Surrogate-model predictions

According to surrogate r2SCAN+rVV10, Cu₃Au(111) on Mo₂C(110) (remark: this method has passed no lab check, and failed one on pairs that react) has a work of separation (WoS) of 3.27 J m⁻². According to surrogate r2SCAN+rVV10, TaN(101̄0) (P6̄2m) grown on Zr₃O(101̄1) has a work of interfacial separation of 4.3 J m⁻². At the surrogate r2SCAN+rVV10 level, TiGe₂(010) grown on Zr₂InN(0001) shows a work of interfacial separation of 3.55 J m⁻². At the surrogate r2SCAN+rVV10 level, ZrTe₃(101̄) grown on SrCN₂(011̄2) (remark: this method failed a lab check: work of separation) shows a work of interfacial separation of 0.5 J m⁻². At the surrogate r2SCAN+rVV10 level, Co(0001) on CaTiO₃(100) (remark: this method failed a lab check: a work of adhesion's change between two substrates) shows a work of separation (WoS) of 1.29 J m⁻². At the surrogate r2SCAN+rVV10 level, RbHoSe₂(101̄4) grown on rhombohedral GeTe(112̄0) shows a work of interfacial separation of 0.46 J m⁻². At the surrogate r2SCAN+rVV10 level, Pt₂Ge(101̄0) grown on Cu₆Sn₅(100) shows a work of interfacial separation of 2.45 J m⁻². At the surrogate r2SCAN+rVV10 level, WC(112̄0) grown on Ca(111) shows a work of interfacial separation of 2.56 J m⁻². At the surrogate r2SCAN+rVV10 level, Cu(100) grown on Hg₃S₂Cl₂(100) (remark: this method failed a lab check: work of separation) shows a work of interfacial separation of 1.52 J m⁻². At the surrogate r2SCAN+rVV10 level, CuZn(110) on Sr-terminated SrSnO₃(010) (remark: this method failed a lab check: a work of adhesion's change between two substrates) shows a work of separation (WoS) of 0.8 J m⁻². According to surrogate r2SCAN+rVV10, Pt(111) grown on Na₄OI₂(001) (remark: this method failed a lab check: work of separation) has a work of interfacial separation of 0.7 J m⁻². At the surrogate r2SCAN+rVV10 level, Ti₂AlN(0001) grown on Ta(111) shows a work of interfacial separation of 4.17 J m⁻². At the surrogate r2SCAN+rVV10 level, PtCoO₂(011̄2) grown on Pb(111) shows a work of interfacial separation of 1.56 J m⁻². At the surrogate r2SCAN+rVV10 level, MgSb₂O₆(001) grown on ScAuSn(100) shows a work of interfacial separation of 3.6 J m⁻². According to surrogate r2SCAN+rVV10, Co₂AlSi₂(0001) grown on Nb₃Se₄(101̄0) has a work of interfacial separation of 1.51 J m⁻². According to surrogate r2SCAN+rVV10, WN(0001) grown on NbAs(001) has a work of interfacial separation of 5.48 J m⁻². According to surrogate r2SCAN+rVV10, KBiS₂(112̄0) grown on hexagonal CdSe(101̄0) has a work of interfacial separation of 0.46 J m⁻². According to surrogate r2SCAN+rVV10, tetragonal ZrO₂(101) grown on Li₂CeP₂(0001) has a work of interfacial separation of 0.67 J m⁻². According to surrogate r2SCAN+rVV10, TiW(100) [bcc (100)] grown on V₅Si₃(110) has a work of interfacial separation of 5.22 J m⁻². At the surrogate r2SCAN+rVV10 level, Pt(100) grown on K₂Te(110) (remark: this method failed a lab check: work of separation) shows a work of interfacial separation of 1.5 J m⁻². According to surrogate r2SCAN+rVV10, Im-3m Li(110) on Im-3m Nb(100) has a work of interfacial separation of 1.73 J m⁻². At the surrogate r2SCAN+rVV10 level, Mg(101̄0) grown on NbGa₃(001) shows a work of interfacial separation of 2.23 J m⁻². According to surrogate r2SCAN+rVV10, Ni₃Si(100) grown on FeNi₃(110) has a work of interfacial separation of 4.58 J m⁻². According to surrogate r2SCAN+rVV10, Ta₂C(0001) grown on LaMg₃(111) has a work of interfacial separation of 3.01 J m⁻². At the surrogate r2SCAN+rVV10 level, LiTl(111) grown on KPrS₂(0001) (remark: this method failed a lab check: work of separation) shows a work of interfacial separation of 0.41 J m⁻². At the surrogate r2SCAN+rVV10 level, P3121 IrGe4(10-11) on F-43m ScPtSb(100) (remark: this method failed a lab check: work of separation) shows a work of interfacial separation of 1.69 J m⁻². According to surrogate r2SCAN+rVV10, MgTe₂(100) grown on SnTe(100) has a work of interfacial separation of 0.34 J m⁻². According to surrogate r2SCAN+rVV10, Na(110) on RuO₂(101) (remark: this method has passed no lab check, and failed one on pairs that react) has a work of separation (WoS) of 1.94 J m⁻². According to surrogate r2SCAN+rVV10, CoGa(110) grown on Ti₈Se₃(201̄) has a work of interfacial separation of 3.75 J m⁻². At the surrogate r2SCAN+rVV10 level, BaWO₄(112) grown on RbSmO₂(101̄4) shows a work of interfacial separation of 0.75 J m⁻². According to surrogate r2SCAN+rVV10, Pt₃Si(110) grown on SnO₂(101) (remark: this method failed a lab check: work of separation) has a work of interfacial separation of 2.38 J m⁻². According to surrogate r2SCAN+rVV10, Pm-3m LuPd(110) on Pnma Ni2Si(101) has a work of interfacial separation of 3.36 J m⁻².